ML-PBEsol predicts that the (10-10) surface of CaZn4SnBi2Sb4 (P3m1) has a work function Φ of 4.2 eV.
ML-r2SCAN with HSE06 band edges gives RuGa/AlN(000-1) (remark: this method failed a lab check) an electron barrier height of 3.2 eV.
ML-r2SCAN+rVV10 predicts that tetragonal CuInS2(110) covered by tetragonal CuAl2(101) (remark: this method failed a lab check) has a work of separation per unit area of 1.2 J/m^2.
ML-r2SCAN gives the (102) surface of Ta8Nb4Si9Mo3 (P4/mmm) a surface energy γ of 2.4 J/m^2.
ML-r2SCAN gives AlCa2CrS6 (R3, No. 146) a static dielectric constant ε0 of 20.
ML-r2SCAN gives Cu2GeSe3 (copper germanium selenide) (Cmc21, No. 36) a clamped-ion permittivity ε∞ computed with the r2SCAN functional of 14.
ML-r2SCAN gives Be2Ga3MgN7W (P21/c, No. 14) a heat of formation of -0.8 eV/atom.
ML-r2SCAN gives Gd4HfMo4O18 (Pca21) a shear modulus of 71 GPa.
ML-r2SCAN with HSE06 band edges predicts that CaSi/O-terminated diamond(111) (remark: this method failed a lab check) has an electron barrier height of 3.1 eV.
ML-r2SCAN+rVV10 gives K2N4O3 (P-421m, No. 113) a predicted bandgap of 2.5 eV.
ML-r2SCAN predicts that amorphous Y57Ta43 oxide (remark: a learned potential made the glass) has a static dielectric constant ε0 of 20.
ML-r2SCAN gives an amorphous SiO2/HfO2 stack with an oxide layer whose cations are 75% niobium and 25% gallium (remark: a learned potential made the glass; this method failed a lab check; the HfO2 is largely crystalline) a ΔVT of -0.09 V.
ML-r2SCAN0 gives F6SnTl2 (P42/mnm, No. 136) a static dielectric constant ε0 of 11.
ML-r2SCAN+rVV10 predicts that CuHfTaTe5 (P-1) has a predicted bandgap of 0.0 eV.
ML-HSE06 gives a (2-1-11)-oriented surface of Mn2O6Ti (P-31m, No. 162) (from the bulk band edges) an E_vac − E_VBM of 8.4 eV.
ML-r2SCAN+rVV10 with HSE06 band edges gives a tetragonal FePt(001) contact on hexagonal GaN(11-20), lattice match 2 (remark: this method failed a lab check) an electron barrier height of 1.1 eV.